PbZr₀.₅Ge₀.₅O₃/KTa₀.₅Nb₀.₅O₃ heterojunction, strained to PbSnO₃ (001) by an ML model of a dielectric-dependent hybrid + SOC (remark: this method failed a lab check) => CBO (KTa₀.₅Nb₀.₅O₃ relative to PbZr₀.₅Ge₀.₅O₃) -0.9 eV
NaSbO₃/LaAl₀.₅Sc₀.₅O₃ heterojunction, strained to Ca₀.₅Pb₀.₅Zr₀.₅Ge₀.₅O₃ (001) by an ML model of a dielectric-dependent hybrid + SOC (remark: this method failed a lab check) => CBO (LaAl₀.₅Sc₀.₅O₃ relative to NaSbO₃) 3.8 eV
PbZr₀.₇₅Ti₀.₂₅O₃/PbZr₀.₅Ti₀.₅O₃ heterojunction, strained to PrScO₃ (001) by an ML model of a dielectric-dependent hybrid + SOC (remark: this method failed a lab check) => CBO (PbZr₀.₅Ti₀.₅O₃ relative to PbZr₀.₇₅Ti₀.₂₅O₃) 0.0 eV
La₀.₅Bi₀.₅LuO₃/SrZrO₃ heterojunction, strained to LaInO₃ (001) by an ML model of a dielectric-dependent hybrid + SOC (remark: this method failed a lab check) => CBO (SrZrO₃ relative to La₀.₅Bi₀.₅LuO₃) 0.7 eV
SrHfO₃/Ba₀.₅Pb₀.₅SnO₃ heterojunction, strained to KNbO₃ (001) by an ML model of a dielectric-dependent hybrid + SOC (remark: this method failed a lab check) => CBO (Ba₀.₅Pb₀.₅SnO₃ relative to SrHfO₃) -2.6 eV
CaZrO3/KNbO3 on KNbO3(001) by an ML model of a dielectric-dependent hybrid + SOC (remark: this method failed a lab check) => CBO (KNbO₃ relative to CaZrO₃) -2.8 eV
LaScO₃/LaIn₀.₅Lu₀.₅O₃ heterojunction, strained to LaScO₃ (001) by an ML model of a dielectric-dependent hybrid + SOC (remark: this method failed a lab check) => CBO (LaIn₀.₅Lu₀.₅O₃ relative to LaScO₃) 0.1 eV
BaTiO₃/PbZrO₃ heterojunction, strained to PrScO₃ (001) by an ML model of a dielectric-dependent hybrid + SOC (remark: this method failed a lab check) => CBO (PbZrO₃ relative to BaTiO₃) 0.7 eV
KNbO₃/K₀.₅Na₀.₅SbO₃ heterojunction, strained to KTaO₃ (001) by an ML model of a dielectric-dependent hybrid + SOC (remark: this method failed a lab check) => CBO (K₀.₅Na₀.₅SbO₃ relative to KNbO₃) -1.4 eV
BaTiO3/La0.5Bi0.5Lu0.5Y0.5O3 on SrHf0.75Ti0.25O3(001) by an ML model of a dielectric-dependent hybrid + SOC (remark: this method failed a lab check) => CBO (La₀.₅Bi₀.₅Lu₀.₅Y₀.₅O₃ relative to BaTiO₃) 1.6 eV
β-Al1.25In0.5Ga0.25O3/β-Al0.5In0.5GaO3 on β-Al1.25In0.5Ga0.25O3(010) by an ML model of a dielectric-dependent hybrid + SOC (remark: this method failed a lab check) => CBO (β-Al₀.₅In₀.₅GaO₃ relative to β-Al₁.₂₅In₀.₅Ga₀.₂₅O₃) -0.5 eV
Y₀.₅Bi₀.₅ScO₃/SrZr₀.₂₅Ti₀.₇₅O₃ heterojunction, strained to SrHf₀.₇₅Ti₀.₂₅O₃ (001) by an ML model of a dielectric-dependent hybrid + SOC (remark: this method failed a lab check) => CBO (SrZr₀.₂₅Ti₀.₇₅O₃ relative to Y₀.₅Bi₀.₅ScO₃) -1.2 eV
La₀.₅Bi₀.₅Al₀.₇₅Sc₀.₂₅O₃/BaTiO₃ heterojunction, strained to Ba₀.₅Pb₀.₅TiO₃ (001) by an ML model of a dielectric-dependent hybrid + SOC (remark: this method failed a lab check) => CBO (BaTiO₃ relative to La₀.₅Bi₀.₅Al₀.₇₅Sc₀.₂₅O₃) -1.2 eV
Ba₀.₅Sr₀.₅TiO₃/KTaO₃ heterojunction, strained to SrTiO₃ (001) by an ML model of a dielectric-dependent hybrid + SOC (remark: this method failed a lab check) => CBO (KTaO₃ relative to Ba₀.₅Sr₀.₅TiO₃) 0.0 eV
β-Ga₂O₃/β-AlIn₀.₂₅Ga₀.₇₅O₃ heterojunction, strained to β-Al₁.₂₅Ga₀.₇₅O₃ (010) by an ML model of a dielectric-dependent hybrid + SOC (remark: this method failed a lab check) => CBO (β-AlIn₀.₂₅Ga₀.₇₅O₃ relative to β-Ga₂O₃) 0.6 eV
β-Al₀.₇₅In₀.₅Ga₀.₇₅O₃/β-AlIn₀.₂₅Ga₀.₇₅O₃ heterojunction, strained to β-Ga₂O₃ (001) by an ML model of a dielectric-dependent hybrid + SOC (remark: this method failed a lab check) => CBO (β-AlIn₀.₂₅Ga₀.₇₅O₃ relative to β-Al₀.₇₅In₀.₅Ga₀.₇₅O₃) 0.5 eV